Compound	Symmetry	Case	Method	Frequency below which heat is carried (50%) [cm-1]
Mn2P3O8	C2/m	300 K	ML-r2SCAN+U	69.9
CdB2Se4	I-4	at 300 K	ML-r²SCAN	36.9
Zn4SnTe4Se	I-4	at 300 K	ML-r2SCAN+rVV10	29.6
SrBeTi2N4	P4mm	300 K	ML-r²SCAN	104
GaZrSbS6	P42nm	at 300 K	ML-r²SCAN	40.2
CaTi8Sn15O32	Amm2	at 300 K	ML-r²SCAN	40.1
Ca10Y4Pb3S19	P21	300 K	ML-r²SCAN	44.7
KGd(SO4)2	P-1	at 300 K	ML-r²SCAN	48.0